ML-r2SCAN+rVV10 predicts that a film of Pnma ZrPtGe(001) on P63/mmc Ho(10-10) has a shortest distance across of 2.67 Å.
ML-r2SCAN+rVV10 gives a film of I4/mcm Fe2B(101) on Fd-3m C(100), coincidence cell 2 a shortest distance across of 1.70 Å.